# Surrogate-model predictions for known or invented materials (not calculations)

[ML-r²SCAN+rVV10] glassy magnesium-tellurium-selenium (18 at.% Mg, 46 at.% Te and 36 at.% Se) (remark: a learned potential made the glass): Young's modulus = 23.6 GPa
[ML-r²SCAN+rVV10] single-layer α-In₂Se₃ (tetrahedral In down) supported on RhTe₂: unrelaxed work of separation = 0.28 J/m²
[ML-DFT (r2SCAN)] CaPtCu (P-6m2, hexagonal): bulk modulus = 88 GPa
[ML-DFT (r2SCAN)] V₆CTe₂ (C2/m, monoclinic), C/Te site exchange, charge: 0: energy to exchange two nearby atoms = 3.88 eV
[ML-r²SCAN+rVV10] glassy tin-germanium-tellurium-selenium (16 at.% Sn, 35 at.% Ge, 18 at.% Te and 31 at.% Se) (remark: a learned potential made the glass): density = 5.34 g/cm³
[ML-r²SCAN+U, with HSE06's ε∞] FeAl₂Rh₃O₉ (P6₃/mmc, hexagonal): static permittivity = 12.3
[ML-hybrid DFT (HSE06)] ZnSc2O4 (Fd-3m), Al on Zn's site (remark: further charges may be stable): transition level above valence band (+1/0) = 4.89 eV
[ML-r²SCAN+U] ZnVSi₂O₆ (C2/c, monoclinic): energy of formation = -2.66 eV per atom
[ML-DFT (r2SCAN)] Ba₈Cu₈BiP₇ (P-6m2, hexagonal): shear modulus = 31.3 GPa
[ML-r²SCAN+rVV10 with HSE06 band edges] cubic C(110)/rhombohedral BiAlO₃(11-20) heterojunction: valence offset (film less substrate) = 1.24 eV
[ML-r²SCAN+rVV10] Sb(0001) on Zr-ended SrZrO3(101) (orthorhombic perovskite structure) (remark: this method failed a lab check): work of separation = 0.41 J/m²
[ML-DFT (r2SCAN)] Cs₂NaSbCl₆ (Fm-3m, cubic): mean electron mass = 0.71 electron masses